Neither calculated nor measured, every value below is a machine-learned model's estimate of what the named method would find. Some random noise has been added.

We report the ML-predicted r2SCAN segregation energy per dopant atom for substitutional N on the Si site where IrSi meets Si(110) (remark: an idealized interface) as -1.41 eV.
Result for Bi at a site normally held by Si at the interface of amorphous Hf0.9Si0.1O1.45N0.36 on SiGe(001) (remark: an idealized interface; a learned potential made the glass), ML-predicted r2SCAN level, best-site segregation energy: -0.3 eV.
Based on ML-predicted r2SCAN, the bulk-to-interface transfer energy (dopant energy at the best interface site minus that in the semiconductor) for an interstitial Li atom at the boundary between Si(001) and a film of amorphous Al0.6Nd0.4O1.5 (remark: an idealized interface; a learned potential made the glass) is estimated at -1.53 eV.
As for an extra Pd atom between lattice sites at the interface of Ge(111) with an overlayer of Hf3Si2 (U3Si2 type) (remark: an idealized interface), the interface segregation energy (lowest-energy interface site minus semiconductor bulk site) with ML-predicted r2SCAN comes out at -2.35 eV.
ML-predicted r2SCAN segregation energy (final minus initial energy as the dopant leaves the semiconductor interior for the best interface site) for an interface between Mo (bcc) and Si(111) containing an extra H atom between lattice sites (remark: an idealized interface): -1.9 eV.
For substitutional Sn on the Si site sitting between the Ag3Sb film and the Si(111) surface (remark: an idealized interface), ML-predicted r2SCAN gives the interfacial segregation energy (energy at the preferred interface site, taking the semiconductor interior as zero) as about -0.5 eV.
Within the ML-predicted r2SCAN approximation, the segregation energy per atom (most stable interface position minus a position inside the semiconductor) for the H interstitial at the interface of TiB2 on Si(111) (remark: an idealized interface) takes the value about -1.11 eV.
The short answer is that the ML-predicted r2SCAN segregation energy per atom (most stable interface position minus a position inside the semiconductor) for one W atom in an interstitial position at the plane of contact between W (bcc) and Ge(001) (remark: an idealized interface) is -2.90 eV.
[ML-predicted r2SCAN] The dopant segregation energy (best interface site relative to the semiconductor interior, negative if the interface is preferred) for Cu at an interstitial site located at the Si(001)/Ni3Ge (Cu3Au type) boundary (remark: an idealized interface) is -1.4 eV.
